Estimated by a model fitted to DFT

When SnS2(0001) [P-3m1] covered by PtSb(10-10) [P6_3/mmc] is calculated with ML-r2SCAN+rVV10 (remark: this method failed a lab check: work of separation), the work of separation is 0.27 J/m².